{"compound": "tetragonal Ga₂Te₅ (121)/orthorhombic K₂Se₃ (110) heterojunction", "method": "ML-r²SCAN+rVV10 with HSE06 band edges", "band offset VBM(Ga₂Te₅) − VBM(K₂Se₃) [eV]": 0.04}
{"compound": "R-3m BaGeF6(11-20) on P-3m1 MgO2H2(0001)", "method": "ML-r²SCAN+rVV10 with HSE06 band edges", "band offset VBM(BaGeF₆) − VBM(MgO₂H₂) [eV]": -4.18}
{"compound": "orthorhombic Rb₂Se₃ (010)/tetragonal ZrO₂ (101) heterojunction", "method": "ML-r²SCAN+rVV10 with HSE06 band edges", "band offset VBM(Rb₂Se₃) − VBM(ZrO₂) [eV]": 2.52}
{"compound": "cubic MnS (100)/orthorhombic YF₃ (010) heterojunction", "method": "ML-r²SCAN+rVV10 with HSE06 band edges", "band offset VBM(MnS) − VBM(YF₃) [eV]": 5.82}
{"compound": "trigonal MgO₂H₂ (0001)/orthorhombic SrSnO₃ (010) heterojunction", "method": "ML-r²SCAN+rVV10 with HSE06 band edges", "band offset VBM(MgO₂H₂) − VBM(SrSnO₃) [eV]": -1.50}
{"compound": "rhombohedral AlF₃ (101̄4)/tetragonal CuInSe₂ (110) heterojunction, lattice match 2", "method": "ML-r²SCAN+rVV10 with HSE06 band edges", "band offset VBM(AlF₃) − VBM(CuInSe₂) [eV]": -6.72}
{"compound": "ilmenite-type CaSnO₃ (101̄4)/tetragonal SnO₂ (100) heterojunction, lattice match 2", "method": "ML-r²SCAN+rVV10 with HSE06 band edges", "band offset VBM(CaSnO₃) − VBM(SnO₂) [eV]": 0.07}
{"compound": "cubic Li₂Te (110)/chalcopyrite AgAlTe₂ (110) heterojunction", "method": "ML-r²SCAN+rVV10 with HSE06 band edges", "band offset VBM(Li₂Te) − VBM(AgAlTe₂) [eV]": -0.60}